# Properties predicted by machine learning for materials that may not exist (not calculations)

Crystal & Space group & Functional & Density of states at the Fermi level [per eV per atom] \\
\hline
SmMn3Ga6CoIr4 & P6/mmm & ML-r²SCAN & 0.40 \\
Sr2LaZn22Pd11 & I4_1/amd & ML-r²SCAN & 0.41 \\
YMg6Ag2 & P4/mmm & ML-r²SCAN & 0.46 \\
Ti2ZnCr2CuNi10 & C2/m & ML-r²SCAN & 0.69 \\
Al3CrCu5Te3Pd & R-3 & ML-r²SCAN & 0.27 \\
La2AuIn16 & R3m & ML-r²SCAN & 0.41 \\
V10Ge3S3 & Fmm2 & ML-r²SCAN & 0.62 \\
ScTa2Zn2Mo2Ru5 & P-3m1 & ML-r²SCAN & 0.38 \\
VRuIrGa & F-43m & ML-r²SCAN & 0.66 \\
Ca6Al2Ni16As9Pt12 & R3 & ML-r²SCAN & 0.52 \\
Ti8Si3Sb3 & C2 & ML-r2SCAN+rVV10 & 0.71 \\
NpCo2Si2 & I4/mmm & ML-r²SCAN & 0.52 \\
BaPb3O & P4/nmm & ML-r²SCAN & 0.29 \\
LaCrFe4 & Pmma & ML-r²SCAN & 0.8 \\
Sr8Ir2Mg & C2/m & ML-r²SCAN & 0.71 \\
YTi2Ir3 & P4/mmm & ML-r²SCAN & 0.49 \\
Mg11Zn7Ni4Au & P4/mmm & ML-r²SCAN & 0.33 \\
La3PdAl3Si2 & P-62m & ML-r²SCAN & 0.46 \\
CoGaTaS5 & P4/n & ML-r2SCAN+rVV10 & 0.18 \\
ScSnPdGa & I-4m2 & ML-r²SCAN & 0.40 \\
Li3Pt2Ag & Cmmm & ML-r²SCAN & 0.23 \\
Y6Pt13In4 & Im-3m & ML-r²SCAN & 0.32 \\
Zr3N & P6_322 & ML-r²SCAN & 0.60 \\
Sc5Ru3 & P63/mcm & ML-r²SCAN & 0.62 \\
InHf2Ga2 & P4/mbm & ML-r²SCAN & 0.39 \\
Y3Ir7S2 & Pbam & ML-r²SCAN & 0.41 \\
Sc4SbSe6 & Cmcm & ML-r²SCAN & 0.28 \\
ZrTi2Rh & Cmcm & ML-r²SCAN & 0.9 \\
Sc4InTe6 & Cmcm & ML-r²SCAN & 0.30 \\
Ra12Cr3Sb2As13Ir36 & Cm & ML-r²SCAN & 0.38 \\
CaPd2Ga9 & I41/amd & ML-r²SCAN & 0.32 \\
CsCu4P2 & R-3m & ML-r²SCAN & 0.26 \\